Neither calculated nor measured, every value below is a machine-learned model's estimate of what the named method would find. Some random noise has been added.

The neutral-pair binding energy that ML-HSE06 assigns to one Pd atom in place of a host Ti atom next to the Zn-on-Ti substitution in SrTiO3 is about 0.0 eV.
ML-HSE06 pair binding strength (energy by which the neutral pair lies below its separate neutral constituents) for the Mn_i defect with one Cr atom in place of a host Ge atom as its nearest neighbour in SiGe: 2.4 eV.
With exchange and correlation described by ML-r2SCAN, the relaxed interfacial work of separation for a film of Sn(100) on rock salt-type ZrN(110) with O at a coverage of 1.20 ML at the interface (remark: not checked against measurements) is 0.94 J/m².
Entry for substitutional As on the Si site in the interfacial region of ScSi (CrB type)/SiGe(110) (remark: an idealized interface): ML-r2SCAN segregation energy per atom (most stable interface position minus a position inside the semiconductor) = -1.79 eV.
Entry for the nearest-neighbour pair of one W atom in place of a host Si atom and S at a site normally held by Si in SiGe, ordered as zinc blende (the real alloy is random): ML-HSE06 defect-pair binding energy (all species neutral, positive for attraction) = about 1.64 eV.
With the ML-r2SCAN functional, the work of separation (relaxed, with the impurity staying on whichever surface gives the lower energy) for Bi(0001) bonded to Mo2C(111) (ζ-Fe2N structure) with Si impurities at 2.7e14 cm⁻² in between (remark: not checked against measurements) works out to 1.0 J/m2.
For Co at a site normally held by Ca next to the F monovacancy in CaF2 (Fm-3m), we find the ML-HSE06 defect binding energy (pair and separate parts all uncharged, positive means bound) to be 0.3 eV.
